{"formula": "K2HgO2", "sg": "I4/mmm", "case": "C on O's site, in the growth that favours it most", "xc": "ML-r2SCAN with HSE06 band edges", "remark": "further charges may be stable", "defect formation enthalpy with the Fermi energy at midgap [eV]": 6.42}
{"formula": "Pnma Nb2C(100) on Fd-3m Ge(111)", "xc": "ML-r2SCAN+rVV10", "remark": "this method failed a lab check", "ideal work of separation (W_sep) [J m⁻²]": 3.10}
{"formula": "PbO", "sg": "P4/nmm", "case": "Pb migration by the vacancy mechanism, charge: 2, path: the easiest", "xc": "ML-r2SCAN+rVV10 on a learned potential's paths", "activation energy for migration [eV]": 1.07}
{"formula": "Ag3LaNaPaSe6(100) surface", "sg": "P21/c, #14", "xc": "ML-r2SCAN meta-GGA", "surface energy [J m⁻²]": 0.34}
{"formula": "H4La3Ru(113) surface", "sg": "Pnma, #62", "xc": "ML-r2SCAN+rVV10", "WF [eV]": 2.73}
{"formula": "CoNd2O14S2Te2", "sg": "P-1, #2", "xc": "ML-r2SCAN+U", "compression modulus [GPa]": 44.6}
{"formula": "Au3NbTe4", "sg": "P-3m1, #164", "case": "neutral tellurium vacancy defect, Te-rich", "xc": "ML-r2SCAN meta-GGA", "defect formation enthalpy ΔHf [eV]": 1.86}
{"formula": "amorphous Se-Sb (9 at.% Sb, balance Se)", "xc": "ML-r2SCAN with HSE06's shift", "remark": "a learned potential made the glass; this method failed a lab check", "predicted Tauc bandgap Eg [eV]": 1.33}
{"formula": "AsPSi(001) surface", "sg": "P21, #4", "case": "from the bulk band edges", "xc": "ML-r2SCAN+rVV10", "ionization potential (IP) [eV]": 5.45}
{"formula": "Fe3C(110) on top of Sr3GeO(100)", "xc": "ML-r2SCAN+rVV10 with HSE06 band edges", "remark": "this method failed a lab check", "ΦBn [eV]": 0.74}
{"formula": "Bi dissolved in Cu at 900 K", "xc": "ML-r2SCAN meta-GGA", "Gibbs energy of GB segregation [eV]": -1.00}
{"formula": "ScN(001)/CuPd(110) interface", "xc": "ML-r2SCAN+rVV10", "remark": "this method failed a lab check", "separation work [J m⁻²]": 1.93}
{"formula": "orthorhombic AgInS2", "case": "zinc at an interstitial site", "xc": "an ML model of the study of a defect (r2SCAN, against HSE06's band edges)", "remark": "further charges may be stable", "defect formation energy at mid-gap under the most favorable growth conditions [eV]": 1.49}
{"formula": "monolayer α-In2Se3 (tetrahedral In down) on IrO2(110)", "xc": "ML-r2SCAN+rVV10", "unrelaxed work of adhesion [J m⁻²]": 1.08}
{"formula": "HoAs(100) on top of Bi2MgO6(100)", "xc": "ML-r2SCAN+rVV10 with HSE06 band edges", "remark": "this method failed a lab check; 4f levels left out", "ΦBn [eV]": -0.88}
{"formula": "GePtTe", "sg": "Pca21, #29", "xc": "ML-G0W0 with spin-orbit coupling", "predicted band gap Eg [eV]": 0.37}
{"formula": "Fe7Ge", "sg": "Im-3m, #229", "xc": "ML-r2SCAN meta-GGA", "electrical resistivity at 300 K [μΩ-cm]": 19.9}
{"formula": "La4O9Zn3(112) surface", "sg": "P21/c, #14", "xc": "ML-r2SCAN meta-GGA", "surface energy [J m⁻²]": 0.94}
{"formula": "BiOBr monolayer in contact with In(001)", "xc": "ML-r2SCAN+rVV10 with HSE06 band edges", "remark": "this method failed a lab check", "ΦBn [eV]": -0.38}
{"formula": "HfMgNa2Te4(111) surface", "sg": "P2/m, #10", "xc": "ML-r2SCAN+rVV10", "ionization potential (IP) [eV]": 4.94}
{"formula": "VZn3 on a GaAs(110) substrate", "xc": "ML-r2SCAN meta-GGA", "interfacial energy per unit area (γ_int) [J m⁻²]": 0.97}
{"formula": "amorphous Ge-Te-In (24 at.% Te and 13 at.% In, balance Ge)", "xc": "ML-r2SCAN+rVV10", "remark": "a learned potential made the glass", "E-modulus [GPa]": 52.3}
{"formula": "Bi8PSeO10", "sg": "P-1", "case": "(011) surface, from the bulk band edges", "xc": "ML-r2SCAN+rVV10", "ionization potential (IP) [eV]": 4.29}
{"formula": "amorphous S-Sc-Si-Se (25 at.% Sc, 23 at.% Si and 12 at.% Se, balance S)", "xc": "ML-r2SCAN+D3", "remark": "a learned potential made the glass", "formation energy [eV/atom]": -1.09}
{"formula": "AsPtTe2Y4(001) surface", "sg": "P2/m, #10", "xc": "ML-r2SCAN+rVV10", "surface energy [J m⁻²]": 1.05}
{"formula": "CdI6Na2Zn", "sg": "R3, #146", "xc": "ML-r2SCAN+rVV10", "hole mass [mₑ]": 1.93}
{"formula": "Cs6In2Na2Sb11Sc", "sg": "P-1, #2", "xc": "ML-r2SCAN+rVV10", "compression modulus [GPa]": 15.4}
{"formula": "Pm-3m LuMg(100) on Fm-3m NaCl(110), fit 3", "xc": "ML-r2SCAN+rVV10 with HSE06 band edges", "remark": "this method failed a lab check", "ΦBn [eV]": 0.83}
{"formula": "Ca3SnTe4", "sg": "Cmcm, #63", "xc": "ML-r2SCAN+rVV10", "G [GPa]": 23.9}
{"formula": "C17H18O5(021) surface", "sg": "C2, #5", "case": "from the bulk band edges", "xc": "ML-r2SCAN meta-GGA", "ionization potential (IP) [eV]": 5.63}
{"formula": "Cs6SnTm(112) surface", "sg": "P4/mmm, #123", "xc": "ML-r2SCAN meta-GGA", "WF [eV]": 1.96}
{"formula": "CaCo4Mn5P4", "sg": "P3m1, #156", "xc": "ML-r2SCAN meta-GGA", "plasma frequency ωp [eV]": 1.76}